Cd3RbF7 (No. 35) by ML-r2SCAN with spin–orbit coupling => spin-splitting parameter α of the conduction band 0.0581 eV Å
C5H16AlBi2O4 (P-1) by ML-r2SCAN with spin–orbit coupling => spin-splitting parameter α of the conduction band 0.0000 eV Å
Sc2CaF8 (No. 12) by ML-r2SCAN with spin–orbit coupling => spin-splitting parameter α of the conduction band 0.0000 eV Å
AgY2CsS4 (No. 63) by ML-r2SCAN with spin–orbit coupling => spin-splitting parameter α of the conduction band 0.0000 eV Å
Cu2AgAsO4 (No. 140) by ML-r2SCAN with spin–orbit coupling => spin-splitting parameter α of the conduction band 0.0001 eV Å
Au2CdBa4O8 (No. 139) by ML-r2SCAN with spin–orbit coupling => spin-splitting parameter α of the conduction band 0.0000 eV Å
Cu11H16Br2O2S (P-1) by ML-r2SCAN with spin–orbit coupling => spin-splitting parameter α of the conduction band 0.0000 eV Å
C14H7NaO8 (No. 2) by ML-r2SCAN with spin–orbit coupling => spin-splitting parameter α of the conduction band 0.0000 eV Å
Rb2Na2CaBr6 (C2/m) by ML-r2SCAN with spin–orbit coupling => spin-splitting parameter α of the conduction band 0.0000 eV Å
ordered Cs0.25Rb0.75AgPdSe2 (No. 11) by ML-r2SCAN with spin–orbit coupling => spin-splitting parameter α of the conduction band 0.0000 eV Å
ordered Cs2CdSn0.125Ge0.875Te4 (No. 19) by ML-r2SCAN with spin–orbit coupling => spin-splitting parameter α of the conduction band 0.1358 eV Å
C4H12Ba10N2Th2 (No. 14) by ML-r2SCAN with spin–orbit coupling => spin-splitting parameter α of the conduction band 0.0000 eV Å